Approximate values from a learned model for known or invented materials.

* BaSF6 in C2/m: ML-r2SCAN shifted to the HSE06 gap + SOC onset of direct absorption at 10 per μm 5.52 eV
* monoclinic scandium molybdate in C2/c, monoclinic: ML-r2SCAN meta-GGA highest phonon frequency 984 cm-1
* trigonal CsFeIO6 in P312, trigonal: ML-r2SCAN meta-GGA Debye temperature of the mean phonon frequency 685 K
* tetragonal Sr2AgAs7 in P-4m2, tetragonal: ML-r2SCAN meta-GGA reflectance (450 nm) 39.8 %
* orthorhombic silver indium sulfide in Fmmm, orthorhombic, (100) surface: ML-r2SCAN meta-GGA filled surface states above valence top 0.187 eV
* HfMn7Ni8As8 in Cccm: ML-r2SCAN meta-GGA largest atomic moment 3.85 μB
* orthorhombic TaW6Ni in Cmmm, orthorhombic: ML-r2SCAN meta-GGA interband ε2 (0.5 eV) 89
* monoclinic C9H13NO3 in P21, monoclinic: ML-r2SCAN+rVV10 shifted to the HSE06 gap birefringence at 589 nm 0.143
* triclinic W3S7Cl4 in P-1, triclinic: ML-r2SCAN + SOC conduction spin splitting coefficient α 0.0000 eV Å
* monoclinic RbCeF5 in P21, monoclinic: ML-r2SCAN meta-GGA formation energy with spin-orbit coupling -3.74 eV/atom
* tetragonal CuZn3Ti12 in P4/mmm, tetragonal: ML-r2SCAN meta-GGA plasmonic quality −ε1/ε2 at 633 nm 0.23
* tetragonal Zn12Sn3Sb in P4/mmm, tetragonal: ML-r2SCAN meta-GGA permittivity at 633 nm (ε1) -30.1
* hexagonal Ca3CuN3Ge2 in P-62m, hexagonal: ML-r2SCAN meta-GGA Young's modulus 133 GPa
* TlAg2F5 in Imma: ML-r2SCAN meta-GGA hole mass (along c) 8.0 m_e
* cubic VAg3S4 in P-43m, cubic, Fe interstitial: ML-r2SCAN+rVV10, against HSE06's band edges defect's deepest level, from the nearer band edge 0.65 eV
* AgSbS in Pnma, neutral Ag vacancy: ML-r2SCAN meta-GGA change of the net moment by a vacancy -0.002 μB
* In2Se2Te in I41md: ML-r2SCAN+rVV10 and r2SCAN elastic constant (C44) 9.4 GPa
* orthorhombic ScHfS in Pnma, orthorhombic: ML-r2SCAN meta-GGA Debye temperature of the mean phonon frequency 386 K
* SrHfMn in C2: ML-r2SCAN meta-GGA formation energy with spin-orbit coupling 0.14 eV/atom
* hexagonal HfAu6Si6 in P6/mmm, hexagonal: ML-r2SCAN meta-GGA width of hyperbolic range 0.000 eV
* Y3Mg16In15Ni3Ir2 in P4/mmm: ML-r2SCAN meta-GGA plasmonic quality −ε1/ε2 at 633 nm 0.48
* hexagonal Tb21Hf3Zn2Cd14Cu32 in P63/mmc, hexagonal: ML-r2SCAN meta-GGA density 9.3 g/cm³
* interface of InAlAs (In content 56.25%) with AlGaSb (Al content 25%), pseudomorphic on InAs0.5P0.5(001): ML-HSE06 + SOC estimated first layer's gap 1.14 eV
* cubic AlPtGe in F-43m, cubic: ML-r2SCAN meta-GGA hydrostatic bulk modulus 144 GPa